Machine-learning estimates, not calculations

Within surrogate r2SCAN+rVV10, Au (001) deposited on Na2O (110) (remark: this method failed a lab check: a work of adhesion's change between two substrates) is found to have an interfacial cleavage energy of 1.1 J m-2.
Os (0001) deposited on C49-structured TiSi2 (010) was studied in surrogate r2SCAN+rVV10 (remark: this method has passed no lab check, and failed one on pairs that react), where its interfacial cleavage energy equals 4.5 J m-2.
Within surrogate r2SCAN+rVV10, the cubic Pt (111)/monoclinic MgV2O6 (001) interface (remark: this method failed a lab check: work of separation) is found to have a work of separation (WoS) of 1 J m-2.
the cubic V3Sn (100)/hexagonal MnSb (10-10) interface was studied in surrogate r2SCAN+rVV10, where its work of separation (WoS) equals 2.7 J m-2.
the cubic PaAs (100)/tetragonal V3B2 (201) interface was studied in surrogate r2SCAN+rVV10, where its work of separation (WoS) equals 2.9 J m-2.
P63/mmc Hf(10-11) on P4/mmm NbIr(100) was studied in surrogate r2SCAN+rVV10, where its work of separation (WoS) equals 5.8 J m-2.
the hexagonal TaB2 (10-11)/cubic InP (110) interface was studied in surrogate r2SCAN+rVV10 (remark: this method failed a lab check: work of separation), where its work of separation (WoS) equals 1.5 J m-2.
Within surrogate r2SCAN+rVV10, RuAl (110) deposited on TaSi2 (0001) (remark: this method has passed no lab check, and failed one on pairs that react) is found to have an interfacial cleavage energy of 4.9 J m-2.
Within surrogate r2SCAN+rVV10, the hexagonal NbSe2 (0001)/hexagonal CaAgAs (0001) interface (remark: this method failed a lab check: work of separation) is found to have a work of separation (WoS) of 0.9 J m-2.
Within surrogate r2SCAN+rVV10, K (110) deposited on corundum-structured Al2O3 (0001) (remark: this method failed a lab check: a work of adhesion's change between two substrates) is found to have an interfacial cleavage energy of 0.8 J m-2.
the orthorhombic ScSi (010)/orthorhombic Bi2S3 (100) interface was studied in surrogate r2SCAN+rVV10 (remark: this method failed a lab check: work of separation), where its work of separation (WoS) equals 1.3 J m-2.
the tetragonal In (001)/orthorhombic Nb2C (100) interface was studied in surrogate r2SCAN+rVV10, where its work of separation (WoS) equals 2.8 J m-2.